Neural-network predictions for known or invented materials:

- Al2Pt9Hf in #197: ML-r2SCAN imaginary part of the interband dielectric function at 1 eV 29
- Sc3Rh2Hf2 in #12: ML-r2SCAN imaginary part of the interband dielectric function at 1 eV 35